Learned estimates of DFT results for real and hypothetical materials (not calculations):

Task: estimate the ML-HSE06 result for CuTiSiO5 in Cc.
Answer: predicted band gap 3.75 eV

Task: estimate the ML-HSE06 result for CsWSbO6 in Ima2.
Answer: predicted band gap 4.40 eV

Task: estimate the ML-HSE06 result for Sc3MoSi6O18 in P3.
Answer: predicted band gap 3.50 eV

Q: What does ML-HSE06 give for Ba3Ta4O12F2 in R-3m?
A: The predicted band gap is 4.76 eV.

Q: What does ML-HSE06 give for Sc2TaNb(PO4)4(SO4)2 in P1?
A: The predicted band gap is 4.30 eV.

Task: estimate the ML-G0W0 with spin-orbit coupling result for ordered Mg0.75Cd0.25S in Pmn2_1.
Answer: predicted band gap 4.68 eV

Task: estimate the ML-DD-r2SCANH with spin-orbit coupling result for HgCd5Te6 in P31m.
Answer: predicted band gap 1.17 eV

Task: estimate the ML-HSE06 result for Sn3ScIrO6 in R-3c.
Answer: predicted band gap 2.37 eV

Task: estimate the ML-HSE06 result for SrTaPuO6 in P-31c.
Answer: predicted band gap 3.05 eV

Task: estimate the ML-HSE06 result for La2Cu5Zn12 in R-3m.
Answer: predicted band gap 0.00 eV

Task: estimate the ML-HSE06+D3 result for Bi2Se6O21 in P-1.
Answer: predicted band gap 4.78 eV

Task: estimate the ML-HSE06 result for GeIn8 in I4/mmm.
Answer: predicted band gap 0.00 eV